1. HfYN2 (R-3m): ML-LDA tensile modulus 418 GPa
2. Ti4Hf3N (R-3m): ML-r2SCAN tensile modulus 160 GPa
3. Sr3PtAu2 (Cmmm): ML-r2SCAN tensile modulus 56 GPa
4. MoF4 (molybdenum tetrafluoride) (R-3): ML-r2SCAN+U+rVV10 tensile modulus 49.5 GPa
5. Ca2Zr2O5 (P4/mmm): ML-r2SCAN tensile modulus 158 GPa
6. TlVO2F2 (Cm): ML-r2SCAN+rVV10 tensile modulus 49.7 GPa
7. C9Ag6Hg3O9 (P21/m): ML-r2SCAN+rVV10 tensile modulus 30.3 GPa
8. MgMnCr4O8 (F-43m): ML-r2SCAN+U tensile modulus 197 GPa
9. TiGeAs (P4/nmm): ML-r2SCAN tensile modulus 205 GPa
10. LiSbO2 (P21): ML-r2SCAN+rVV10 tensile modulus 51 GPa
11. Sr6Y2In4O15 (Cc): ML-r2SCAN tensile modulus 131 GPa
12. CsZrTiNbO7 (P-1): ML-r2SCAN tensile modulus 69 GPa
13. MnSO3·3H2O (P21/c): ML-r2SCAN+U tensile modulus 47.9 GPa
14. Ba6MgPd (Amm2): ML-r2SCAN tensile modulus 12.9 GPa
15. Mg9ZnGa6Rh2Se22 (P21): ML-r2SCAN tensile modulus 49.4 GPa
16. MnCdFe6O10 (Pnma): ML-r2SCAN+U tensile modulus 162 GPa
17. Na8MnNi (Im-3m): ML-r2SCAN tensile modulus 14.4 GPa
18. PbCa3O2(OH)4F2 (Pc): ML-r2SCAN+rVV10 tensile modulus 88 GPa
19. KLaSi2Te2O12 (P-3): ML-r2SCAN+rVV10 tensile modulus 122 GPa
20. Ra2CaPdO6 (C2/m): ML-r2SCAN tensile modulus 113 GPa
21. Cs3Mg6Hg3AsS12 (P-1): ML-r2SCAN tensile modulus 31.5 GPa
22. Y2RhPt (Amm2): ML-r2SCAN tensile modulus 91 GPa
23. Al6FePd15Pt2 (P41): ML-r2SCAN tensile modulus 167 GPa
24. Zr2SnGe (R-3m): ML-r2SCAN tensile modulus 110 GPa